compound, symmetry, functional, energy of formation [eV/atom]
Tm4GeO8, C2/m, ML-r²SCAN, -3.47